Predictions of a model fitted to DFT (not first-principles results)

compound & space group & system & functional & surface energy γ [J/m²] \\
\hline
AuSiNS & P4/nnc & (101) surface & ML-r2SCAN meta-GGA & 0.4 \\
SnGeO$_3$ & No. 15 & (131) face & ML-r2SCAN meta-GGA & 0.5 \\
V3Sn2Se2 & R-3m & (0001) surface & ML-r2SCAN meta-GGA & 0.4 \\
Ti$_6$GeSb & No. 187 & (10-10) face & ML-r2SCAN meta-GGA & 1.5 \\
Ca$_2$RuIn & No. 156 & (01-11) face & ML-r2SCAN meta-GGA & 0.6 \\
CdSnBiSb & No. 160 & (11-20) face & ML-r²SCAN+rVV10 & 0.4 \\
Hf$_3$As & No. 15 & (110) face & ML-r2SCAN meta-GGA & 1.9 \\
SrW$_2$O$_7$ & No. 1 & (012) face & ML-r2SCAN meta-GGA & 0.7 \\
Sm$_2$RhPd & No. 225 & (111) face & ML-r2SCAN meta-GGA & 1.2 \\
YbIr2Si2 & I4/mmm & (001) surface & ML-r2SCAN meta-GGA & 1.6 \\
HfRh$_{11}$Si$_{24}$ & No. 5 & (10-1) face & ML-r2SCAN meta-GGA & 1.5 \\
TmNi₂RuPt₂ & P4̄3m, cubic & (100)-oriented surface & ML-r2SCAN meta-GGA & 2.0 \\
Cs$_{16}$MgHg$_7$I$_8$Br$_{24}$ & No. 8 & (001) face & ML-r2SCAN meta-GGA & 0.1 \\
LiYMo$_2$O$_8$ (lithium yttrium molybdate) & No. 13 & (100) face & ML-r2SCAN meta-GGA & 0.4 \\
Rb4La3BiS8 & R-3m & (10-11) surface & ML-r²SCAN+rVV10 & 0.6 \\
FeMnTe3 & R-3 & (0001) surface & ML-r²SCAN+rVV10 & 0.3 \\
ScPdCuAl & F-43m & (110) surface & ML-r2SCAN meta-GGA & 1.5 \\
LiCu$_2$PS$_4$ & No. 121 & (001) face & ML-r2SCAN meta-GGA & 0.4 \\
Y$_3$Sn$_2$B$_6$Pt$_7$ & No. 36 & (110) face & ML-r2SCAN meta-GGA & 1.3 \\
Cu$_3$Ga$_7$ & No. 229 & (110) face & ML-r2SCAN meta-GGA & 0.7 \\
CoCu & No. 88 & (001) face & ML-r2SCAN meta-GGA & 1.9 \\
Pd$_5$Ni$_2$B & No. 55 & (111) face & ML-r2SCAN meta-GGA & 1.7 \\
Gd$_4$Mo$_4$O$_{11}$ & No. 55 & (010) face & ML-r2SCAN meta-GGA & 1.4 \\
Zn$_4$Te$_3$S & No. 31 & (110) face & ML-r2SCAN meta-GGA & 0.3 \\
NdCdGa & P-62m & (11-21) surface & ML-r2SCAN meta-GGA & 1.1 \\
Nb2PdSe6 & C2/m & (001) surface & ML-r2SCAN meta-GGA & 0.1 \\
AgAlBr4 & P-42c & (001) surface & ML-r²SCAN+rVV10 & 0.1 \\
Nb$_4$Ti$_5$ & No. 139 & (112) face & ML-r2SCAN meta-GGA & 2.1 \\
TaNbO5 & Pmna & (010) surface & ML-r²SCAN+rVV10 & 0.9 \\
Pd$_3$Te$_8$ & No. 148 & (01-12) face & ML-r²SCAN+rVV10 & 0.5 \\
ScTi$_2$Al$_4$ & No. 139 & (101) face & ML-r2SCAN meta-GGA & 1.7 \\
V$_7$Cu$_2$Mo$_2$ & No. 12 & (51-1) face & ML-r2SCAN meta-GGA & 2.5 \\